ML-r2SCAN+rVV10 gives LaTlS2 in P6_3/mmc a shear modulus of 21.0 GPa.